Rough figures, taken from calculations and perturbed at random

| Formula | Space group | System | Theory | Remark | Result |
|---|---|---|---|---|---|
| GeO2 | P3121 | Na interstitial with charge +1, α-quartz | approximate r2SCAN | 1 of the search's elastic bands or relaxations gave no result, which could hide a lower path | migration barrier (along [0 0 1]) 0.05 eV |
| ZnO | - | vacancy-mediated Cd_Zn (V_Zn partner) in charge state -2, wurtzite | approximate HSE06 | - | diffusion barrier (in all three dimensions) 1.25 eV |
| SiGe | F-43m | migration of interstitial Ta, ordered zinc-blende, charge 0, unpaired electrons: 1 | approximate HSE06 | If the spin changes on the way, to 3 unpaired electrons, the barrier in r2SCAN could be as low as 2.05 eV; If the spin changes on the way, to 3 unpaired electrons, the barrier in HSE06 could be as low as 2.01 eV | kinetic barrier to long-range diffusion (in all three dimensions) 2.09 eV |
| SnO | - | Na in interstitial configuration in the +1 charge state, tetragonal | approximate r2SCAN | - | energy barrier for diffusion (excluding formation) (within the (0 0 1) plane) 0.68 eV |
| ZnSe | F-43m | Cl in interstitial configuration with charge +1, zinc-blende | approximate HSE06 | - | migration enthalpy (in all three dimensions) 0.31 eV |
| rock-salt TiN | - | Cr_Ti–V_Ti pair | approximate r2SCAN | The lowest form has the vacancy as far from the guest as the definition allows, so they may repel, and be kept together only by the definition | energy barrier for diffusion (excluding formation) (in all three dimensions) 3.6 eV |
| LaAlO3 | - | P interstitial [-1], rhombohedral | approximate r2SCAN | r2SCAN's barrier changed by -0.32 eV from the smaller supercell to the larger, so it may not be converged in the cell's size | migration enthalpy (in all three dimensions) 0.91 eV |
| HfO2 | Pca21 | Pd on interstitial sites, q = 0, polar orthorhombic | approximate HSE06 | - | hopping barrier for long-range diffusion (along [0 0 1]) 1.26 eV |
| fcc Au | - | Au-site Sn with an adjacent Au vacancy | approximate r2SCAN | - | migration barrier (in all three dimensions) 0.4 eV |
| SiO2 | P3221 | He(i) [0], α-quartz | approximate HSE06 | - | kinetic barrier to long-range diffusion (along [0 0 1]) 0.03 eV |
| Al2O3 | - | -2 state of Hf substituting Al and migrating via a Al vacancy, corundum | approximate r2SCAN | - | rate-limiting migration barrier (within the (0 0 1) plane) 2.18 eV |
| zircon, ZrSiO4 | - | Pt_i^+2 | approximate HSE06 | - | migration enthalpy (along [0 0 1]) 1.25 eV |
| zinc-blende ZnTe | - | Pt on interstitial sites carrying total charge 0 | approximate HSE06 | - | energy barrier for diffusion (excluding formation) (in all three dimensions) 0.37 eV |
| CoSi2 (cobalt disilicide) | Fm-3m, cubic | vacancy-mediated vanadium diffusion on the cobalt sublattice, fluorite-type | approximate DFT-r2SCAN | The search reached its limit of time before it had tried every likely hop, so a lower path is likelier than usual | barrier to long-range migration in three dimensions 2.86 eV |
| garnet Y3Al5O12 | - | Cl atom at an interstitial site [+1] | approximate r2SCAN | - | migration barrier (in all three dimensions) 1.03 eV |
| bulk hexagonal BN | - | Cu interstitial carrying total charge 0, unpaired electrons: 1 | approximate HSE06 | - | migration enthalpy (within the (0 0 1) plane) 0.14 eV |